Estimated by a model fitted to DFT

We ran ML-estimated HSE06 on an Y–Ag defect pair (YZn–AgGa) in indium gallium zinc oxide (P2/m) (modeled as an ordered alloy) and found that its binding energy (positive if they attract) (Ag_Ga(+1) + Y_Zn(+1) → Ag_Ga–Y_Zn(+2)) is -0.13 eV.

When a H–Hf defect pair (H_{i}–Hf_{Ga}) in wurtzite gallium mononitride is calculated with ML-HSE06 (remark: shallow levels aren't counted), the transition level above valence band (+2/0) is 2.1 eV.

We ran ML-estimated HSE06 on a Li–Cd defect pair (LiGa–CdGa) in cubic gallium monoarsenide and found that its binding energy (positive if they attract) (Cd_Ga(-1) + Li_Ga(-1) → Cd_Ga–Li_Ga(-2)) is -0.11 eV.

When Te_{i} diffusion in germanium(IV) oxide (P4_2/mnm) (rutile, net charge +6) is calculated with estimated r2SCAN, the migration barrier is 2.45 eV.

When a Na–Na defect pair (Na_{i}–Na_{Ga}) in beta-gallium sesquioxide is calculated with ML-estimated HSE06 (remark: shallow levels aren't counted), the transition level above valence band (+2/+1) is 0.31 eV.

When Ag on Si's site next to C on Si's site in diamond cubic Si (Fd-3m) is calculated with estimated HSE06, the binding energy (positive if they attract) (Fermi level at the conduction band's bottom) is 0.89 eV.

We ran ML-predicted r2SCAN on Pd_{i} diffusion in tungsten(IV) selenide (P6_3/mmc) (bulk 2H, net charge 0) and found that its migration barrier is 1.03 eV.

We ran ML-HSE06 on vacancy-assisted diffusion of substitutional Ge on Zn sites in zinc telluride (F-43m) (zinc-blende, net charge 0) and found that its migration barrier is 1.79 eV.